Surrogate-model predictions

With ML-predicted r²SCAN+rVV10, we obtain for Hf₃Te₂ (001) on a ScAlN₂ (010) [wurtzite (10-10)] substrate (remark: this method failed a lab check: work of separation) a work of separation of 0.7 J/m².